# Estimates from a network trained on simulations for possibly hypothetical materials (not first-principles results)

Compound; Symmetry; System; Method; Remark; Ionization energy [eV]
MgV2S6(010) slab; Pbcn; -; ML-r2SCAN; -; 6.23
Bi2PdHfSe6(001) slab; P21/c; -; ML-r2SCAN+rVV10; -; 5.47
Ba4Sr2Si3Se12; I4/mmm; (001) surface; ML-r2SCAN+rVV10; -; 4.70
AlAsO3(111) slab; C2/c; -; ML-r2SCAN+rVV10; -; 6.22
K2YHf2O2N3(0001) slab; R-3m; -; ML-r2SCAN; -; 1.27
In2O3(10-12) slab; P63/mmc; -; ML-r2SCAN+U; -; 6.36
AgZn2GaS4(102) slab; I-42m; -; ML-r2SCAN; -; 6.07
CuSi2N3(021) slab; Cc; -; ML-r2SCAN; -; 4.76
Mn2HfSe4(130) slab; Cmmm; -; ML-r2SCAN; -; 5.28
AcAlH6(0001) slab; R-3m; -; ML-r2SCAN; -; 5.11
ZrGe2O6(110) slab; P42/mnm; -; ML-r2SCAN+rVV10; -; 7.90
Nd2NbIrO6(111) slab; P21/c; -; ML-r2SCAN; 4f levels left out; 4.42